ML estimates for materials that may not exist (not first-principles results):

With ML-r²SCAN+rVV10, we obtain for FInS2Sr (P1) (remark: without LO-TO splitting) an ω_max(Γ) of 412 1/cm.